| formula | method | remark | valence band offset ΔEv (positive if lower in In0.6875Ga0.3125As0.25P0.75) [eV] |
|---|---|---|---|
| GaAs1−xSbx (x = 0.4375)/In0.6875Ga0.3125As0.25P0.75 interface grown on AlAs0.5625Sb0.4375(001) | ML-HSE06+SOC | this method failed a lab check | 0.58 |